Source of all values: a machine-learned model estimating the named method's output, not calculations or measurements. Some random noise has been added.

With exchange and correlation described by estimated HSE06, the binding energy (energy released when two neutral defects form a neutral pair) for a single La atom replacing Si immediately neighbouring the Ru interstitial in Si (Fd-3m) is about 2.65 eV.
Turning to SiGe (F-43m) with O substituting for Ge sitting right next to Li on the Ge sublattice (remark: all defects neutral), the estimated HSE06 defect-defect binding energy amounts to 2.60 eV.
Modelling the Fe interstitial paired with interstitial H at nearest-neighbour distance in silicon with estimated HSE06, one finds that the pair stabilization energy (energy saved by combining two neutral defects into a neutral complex) is 1.7 eV.
Within the estimated HSE06 approximation, the incremental interstitial binding energy for the Ag interstitial added to the Sn3V complex in silicon (remark: all defects neutral) takes the value 2.1 eV.
This section concerns a vacancy with one S and one Bi on neighbouring lattice sites in Ge, whose total association energy (energy released when the vacancy and all dopants come together, all species neutral) in estimated HSE06 is 4.1 eV.
The value we adopt for the estimated HSE06 pair dissociation energy (energy needed to split the neutral pair into isolated neutral defects) of a substitutional Ru atom as a nearest neighbour of the N-on-Si substitution in Si is 1.8 eV.
In the estimated HSE06 description of the Bi_Ge substitutional defect as a nearest neighbour of Bi substituting for Ge in Ge (Fd-3m), the neutral-state binding energy is 0.2 eV.
With the estimated HSE06 functional, the binding energy (drop in energy from two distant neutral defects to one neutral pair) for the nearest-neighbour configuration of the Re-on-Si substitution and Zn at a site normally held by Si in SiGe (F-43m) works out to about 0.3 eV.
What does estimated HSE06 give for the neutral-state binding energy of the F_Ge substitutional defect in the first coordination shell of a single Cu atom replacing Ge in Ge (Fd-3m)? 1.11 eV.
The estimated HSE06 data give the pair binding energy (energy of the isolated neutral defects minus that of the neutral pair) for the Mn_Si substitutional defect directly beside Ag at a site normally held by Ge in SiGe, ordered as zinc blende (the real alloy is random) as about 0.5 eV.
At the estimated HSE06 level, the pair dissociation energy (energy needed to split the neutral pair into isolated neutral defects) for the nearest-neighbour pair of interstitial Pt and a single Sc atom replacing Si in SiGe, ordered as zinc blende (the real alloy is random) is 1.9 eV.
Modelling an interstitial Pd atom with the O_i defect as its nearest neighbour in SiGe (F-43m) with estimated HSE06, one finds that the binding energy (drop in energy from two distant neutral defects to one neutral pair) is 0.4 eV.
The estimated HSE06 prediction for the pair binding energy (energy of the isolated neutral defects minus that of the neutral pair) of the Y_Si substitutional defect with a single Zn interstitial as its nearest neighbour in silicon is 2.6 eV.
Question: For silicon with the Ru_Si substitutional defect sitting right next to an interstitial W atom, what is the pair dissociation energy (energy needed to split the neutral pair into isolated neutral defects) in estimated HSE06? Answer: about 1.8 eV.
Result for a pair of adjacent defects in silicon comprising a substitutional Sr atom and Ga on a host lattice site, estimated HSE06 level, pairing energy (isolated neutral defects minus neutral pair, positive if bound): 1.36 eV.
